formula, functional, remark, predicted Tauc gap [eV]
Nb10Se90 glass, ML-r2SCAN with HSE06's shift, a learned potential made the glass; this method failed a lab check, 1.34